Estimated by a model fitted to DFT

According to ML-estimated HSE06, Cl on Te's site next to Sc on Cd's site in zinc-blende CdTe (remark: shallow levels aren't counted) has a +2/0 thermodynamic level (from VBM) of 1.34 eV.